Surrogate-model predictions

When Ba_C + V_C complex in charge state -4 in SiC (4H) is calculated with estimated r2SCAN, the hopping barrier for long-range diffusion is 4.09 eV. We ran ML-r2SCAN on the 0 state of C on the N site paired with a N vacancy in Si3N4 (β-phase) and found that its migration barrier is 5.04 eV. When interstitial Sb atoms, q = -1 in tetragonal ZrO2 is calculated with ML-estimated r2SCAN, the migration barrier is 0.94 eV. We ran ML-estimated r2SCAN on La_Co–V_Co pair in Co [P63/mmc] (hcp) and found that its migration barrier is 1.41 eV. We ran estimated r2SCAN on interstitially diffusing F in the +1 charge state in TiO2 [P42/mnm] (rutile) and found that its migration barrier is 1.56 eV. We ran ML-HSE06 on interstitial F atoms in the +1 charge state in GaP [F-43m] (zinc-blende) and found that its migration barrier is 1.95 eV. When Br migration by the interstitial mechanism in La2O3 [P-3m1] (hexagonal, charge +1) is calculated with ML-r2SCAN, the migration energy is 1 eV. We ran surrogate r2SCAN on interstitial vanadium diffusion in aluminum nitride (q=0) and found that its migration barrier is 1.9 eV. We ran ML-r2SCAN on He migration by the interstitial mechanism in AlAs [F-43m] (zinc-blende, charge 0) and found that its diffusion barrier is 0.82 eV. When interstitially diffusing Fe [0] in ZnO (wurtzite) is calculated with surrogate HSE06, the rate-limiting migration barrier is 0.73 eV. We ran surrogate r2SCAN on the +2 state of O(C) diffusing via V(C) in diamond and found that its kinetic barrier to long-range diffusion is 7.15 eV. When W migration by the interstitial mechanism in GaSb [F-43m] (zinc-blende, charge 0) is calculated with surrogate r2SCAN, the energy barrier for diffusion (excluding formation) is 1 eV.